Machine-learning estimates, not calculations

| crystal | symmetry | case | method | remark | result |
|---|---|---|---|---|---|
| GaN | - | interstitial N next to Na in an interstitial position | ML-predicted hybrid DFT (HSE06) | shallow levels aren't counted | (2+/+) double donor level below the conduction band 2.02 eV |
| monoclinic ZrO2 | P21/c | C on Zr's site next to Mo on Zr's site | ML-predicted hybrid DFT (HSE06) | shallow levels aren't counted | (3−/4−) transition level below the conduction band 0.53 eV |
| monoclinic HfO<sub>2</sub> | P2<sub>1</sub>/c, No. 14 | B incorporated on the Hf sublattice next to H in an interstitial position | estimated hybrid DFT (HSE06) | shallow levels aren't counted | (2−/3−) triple acceptor level below the conduction band 0.02 eV |
| 2H-WS<sub>2</sub> | P6<sub>3</sub>/mmc, No. 194 | Al incorporated on the W sublattice next to C incorporated on the S sublattice | surrogate hybrid DFT (HSE06) | shallow levels aren't counted | (−/2−) double acceptor level below the conduction band 0.68 eV |
| 4H-SiC | P63mc | Al on C's site next to Cl on C's site | ML-estimated hybrid DFT (HSE06) | shallow levels aren't counted | (3+/2+) triple donor level below the conduction band 2.96 eV |
| MgO | - | N incorporated on the O sublattice next to P incorporated on the O sublattice | ML-estimated hybrid DFT (HSE06) | shallow levels aren't counted | (0/−) acceptor level below the conduction band 3.05 eV |
| 2H-MoS2 | P63/mmc | C on S's site next to Sr on Mo's site | surrogate hybrid DFT (HSE06) | shallow levels aren't counted | (0/−) acceptor level below the conduction band 0.79 eV |
| zinc-blende CdTe | F-43m | Nb on Cd's site next to a vacancy of Te | estimated hybrid DFT (HSE06) | shallow levels aren't counted | (+/0) donor level below the conduction band 0.3 eV |
| bixbyite In<sub>2</sub>O<sub>3</sub> | Ia-3, No. 206 | F incorporated on the O sublattice next to interstitial O | estimated hybrid DFT (HSE06) | shallow levels aren't counted | (2+/+) double donor level below the conduction band 2.12 eV |
| α-quartz GeO2 | P3121 | F on O's site next to S on O's site | ML-predicted hybrid DFT (HSE06) | shallow levels aren't counted | (+/−) transition level below the conduction band 1.31 eV |
| cubic Sc<sub>2</sub>O<sub>3</sub> | Ia-3, No. 206 | Al incorporated on the Sc sublattice next to Zn incorporated on the Sc sublattice | surrogate hybrid DFT (HSE06) | shallow levels aren't counted | (−/3−) transition level below the conduction band 0.19 eV |
| tetragonal SrTiO<sub>3</sub> | I4/mcm, No. 140 | Al incorporated on the Ti sublattice next to Hf incorporated on the Sr sublattice | ML-hybrid DFT (HSE06) | shallow levels aren't counted | (+/0) donor level below the conduction band 0.1 eV |
| α-SnO | P4/nmm, No. 129 | Ti incorporated on the Sn sublattice next to Fe in an interstitial position | ML-hybrid DFT (HSE06) | shallow levels aren't counted | (2+/+) double donor level below the conduction band 0.08 eV |
| β-Ga<sub>2</sub>O<sub>3</sub> | - | Ca incorporated on the Ga sublattice next to an O vacancy defect | ML-hybrid DFT (HSE06) | shallow levels aren't counted | (+/−) transition level below the conduction band 0.91 eV |
| rutile TiO<sub>2</sub> | - | N incorporated on the O sublattice next to C in an interstitial position | estimated hybrid DFT (HSE06) | shallow levels aren't counted | (3+/+) transition level below the conduction band 1.07 eV |
| HfZrO<sub>4</sub> | Pc, No. 7 | Na incorporated on the Zr sublattice next to Zn incorporated on the Hf sublattice, long-range-ordered alloy | surrogate hybrid DFT (HSE06) | shallow levels aren't counted | (0/−) acceptor level below the conduction band 4.66 eV |